A fitted model's guesses

ML-r2SCAN with HSE06 band edges run on NbO on Cd2SeTe(110) (remark: this method failed a lab check) finished: electron barrier = -0.07 eV
ML-r2SCAN meta-GGA run on amorphous Zr53Ni29Cu10W8 (remark: a learned potential made the glass) finished: density = 8.18 g/cm³
ML-r2SCAN meta-GGA run on Ni₂GaAl₂(101) (space group #107) finished: work function = 4.46 eV
ML-r2SCAN+rVV10 run on Mn₂PtS₆ (space group #12) (remark: without LO-TO splitting) finished: highest zone-center phonon frequency = 373 cm-1
ML-r2SCAN meta-GGA run on C₈H₆BrNS₂ (space group #4) finished: static dielectric constant = 4.34
ML-r2SCAN meta-GGA run on α-FeSi₂/AlGaN₂(0001̄) metal-semiconductor junction finished: interface energy = 0.81 J/m²
ML-r2SCAN meta-GGA run on Mg4GeN4 (space group P1) finished: mean lattice thermal conductivity with one isotope of each element at 300 K by the Boltzmann equation in r2SCAN = 12.8 W/(m K)
ML-r2SCAN+rVV10 run on Na3TaTeSe3 (space group R3m) finished: mean electron effective mass = 1.88 m_e